Estimated by a model fitted to DFT

Task: estimate the estimated HSE06 result for the F_O-Ni_i complex in baddeleyite-type HfO2.
Answer: binding energy (positive if they attract) (Fermi level at the host's own trapped hole's level) -1.4 eV